Estimates for ideal, clean interfaces

formula  method  remark  work of separation (WoS) [J/m²]
I41/a SrZnF4(112) on Fm-3m Cs2TeBr6(111)  surrogate r2SCAN+rVV10  -  0.33
cubic beryllium sulfide (110)/cubic cadmium selenide (110) interface  surrogate r2SCAN+rVV10  -  0.28
I-42d ZnGeP2(100) on I-42m Cu2ZnGeS4(001)  surrogate r2SCAN+rVV10  -  1.52
hexagonal ZrNi₃ (0001)/cubic cadmium telluride (111)A interface  surrogate r2SCAN+rVV10  this method failed a lab check: work of separation  1.7
cubic silicon (111)/monoclinic bismuth dioxide (111) interface  surrogate r2SCAN+rVV10  -  5.3
orthorhombic Ba₂ZnAs₂ (010)/cubic rubidium oxide (110) interface  surrogate r2SCAN+rVV10  -  0.66
Fm-3m Co(110) on I4/mcm CoSn2(100)  surrogate r2SCAN+rVV10  -  2.81
α-Ti₃SiC₂ (101̄2)/orthorhombic vanadium monoboride (001) interface  surrogate r2SCAN+rVV10  -  4.09
orthorhombic yttrium orthoferrite (100)/cubic indium arsenide (110) interface  surrogate r2SCAN+rVV10  -  0.82
Im-3m Na(110) on P4/mmm MnPd(110)  surrogate r2SCAN+rVV10  -  1.46
tetragonal iron platinum (001)/cubic LaZn (111) interface  surrogate r2SCAN+rVV10  -  3.3
hexagonal magnesium diboride (101̄0)/zircon-type yttrium orthovanadate (100) interface  surrogate r2SCAN+rVV10  this method failed a lab check: work of separation  1.67